Learned estimates of DFT results for real and hypothetical materials (not simulated directly):

We ran ML-DFT-r2SCAN on melt-quenched amorphous Ta0.53Mg0.24Hf0.12Zr0.11O2.03 (remark: a learned potential made the glass) and found that its static dielectric constant is 18. We ran ML-DFT-HSE06 on O2Bi2F6 [Cmce] and found that its electronic permittivity is 2.7. We ran an ML model of the study of a defect (r2SCAN, against HSE06's band edges) on Fe in an interstitial position (Fe(i)) in ordered Ba0.5Sr0.5O [R-3m] (remark: further charges may be stable) and found that its defect's formation energy in mid-gap, under the growth that favours it is 1.6 eV. When Ca4CuS2O14H6 [P-1] is calculated with ML-DFT-r2SCAN (remark: without LO-TO splitting), the highest zone-center phonon frequency is 3775 cm-1. We ran ML-DFT-r2SCAN on lead tin fluoride [P4/mmm] and found that its hole mass is 3.0 m_e. We ran ML-GW (G0W0@r2SCAN) on HfSb2O4S [P4/mmm] and found that its estimated band gap is 1.3 eV. We ran ML-r2SCAN+rVV10 on 2L-CsHg5I11 (remark: this method failed a lab check) and found that its work of separation is 0.26 J/m². When Sr2Sb2Te3 [P21/m] is calculated with ML-DFT-r2SCAN, the bulk modulus is 30 GPa.